Estimates, from a fitted model

Columns: ML-estimated Debye temperature [K]; ML-estimated melting point [kelvins]; ML-estimated formation enthalpy [eV/atom]
AsBrLi6O5 is 480 1301 -2.1
Ca3Cr2(CoO4)3 is 430 1444 -2.2
In-Pd compound In5Pd3 is 240 1145 -0.56
Ga-Co-W compound Ga4CoW is 340 1194 -0.18
PNSiV is 620 1747 -0.79
Ho3C1.34Si2.66 is 390 1885 -0.73
CuNdAl (P-62m) is 280 1222 -0.42
Sm-Os compound SmOs2 is 230 2324 -0.21
Lu0.87Sc0.13MnSi (lutetium scandium manganese silicide) is 350 1738 -0.63
CaAu0.3Cu0.7As (P63/mmc) is 280 1410 -0.8
TbRe2SiC is 340 2318 -0.51
SnCoS3 (tin cobalt sulfide) is 280 1114 -0.52
SrBr6 (strontium bromide) is 120 451 -1.1
Ta0.58Ti2.42Al0.77C2 (tantalum titanium aluminum carbide) is 650 2638 -0.8
NaAl15 is 430 868 -0.03
Co0.53Cu0.47Ge is 380 1025 -0.15
Dy-Fe-Pb compound DyFe4Pb2 is 240 1377 -0.10
LaCo2GeP is 370 1593 -0.8
Y-Ir compound YIr5 is 300 2434 -0.27
LuCu is 250 1352 -0.24
GaCuSn is 260 686 -0.10
Eu-Pd compound EuPd (P21/m) is 170 1261 -0.76
YbNi4B (ytterbium nickel boride) is 340 1605 -0.40
CrSnS3 is 270 1199 -0.72